Machine-learning estimates, not calculations

HfO2 (Pca21), 1NN complex of a single Sc atom replacing Hf with a single F interstitial
functional: ML-HSE06
pair binding energy for a Fermi level at the host's own trapped hole's level: 0.67 eV